Approximate values from a learned model for possibly hypothetical materials (not simulated directly)

Calculations on Ba$_{2}$Cd$_{3}$As$_{2}$O$_{2}$ (space group #139) with ML-r2SCAN meta-GGA yield a modulus of rigidity of 35.4 GPa.
Calculations on CaFe$_{2}$Se$_{4}$ (space group #97) with ML-HSE06 hybrid DFT yield an estimated band gap E$_{g}$ of 1.67 eV.
Calculations on Ba$_{3}$W$_{2}$O$_{7}$ (space group #2) with ML-r²SCAN+U yield a m$_{h}$ of 2.44 m₀.
With ML-HSE06 hybrid DFT, we obtain for Ni$_{6}$ZnSb (space group #225) an estimated band gap E$_{g}$ of 0.00 eV.